Machine-learning estimates, not calculations

crystal & functional & work of separation per unit area [J m⁻²] \\
\hline
Pnnm FeAs2(010) on Fm-3m MgSe(100) & surrogate r²SCAN+rVV10 & 0.4 \\